Approximate values: calculated results with some random noise added.

The approximate HSE06 data give the binding energy (positive if they attract) (between neutral defects) for La on Al's site next to Y on Al's site in alpha-Al2O3 (R-3c) as 0.0 eV.
The binding energy (positive if they attract) (between neutral defects) for In on Sn's site next to K on Sn's site in alpha-SnO (P4/nmm), according to approximate HSE06, is -0.20 eV.
For the binding energy (positive if they attract) (between neutral defects) of a defect pair of substitutional boron and substitutional sulfur (B_C–S_C) in cubic diamond (C), approximate HSE06 yields about 5.40 eV.
The value we adopt for the approximate HSE06 binding energy (positive if they attract) (between neutral defects) of a defect pair of a substitutional scandium impurity at the hafnium site and a substitutional tantalum impurity at the hafnium site (Sc_Hf–Ta_Hf) in orthorhombic hafnium oxide (HfO2) (Pca2_1, orthorhombic) is 3.7 eV.
We report the approximate HSE06 binding energy (positive if they attract) (between neutral defects) for a defect pair of a substitutional indium impurity at the gallium site and a substitutional titanium impurity at the gallium site (In_Ga–Ti_Ga) in β-Ga2O3 (C2/m, monoclinic) as 0.0 eV.
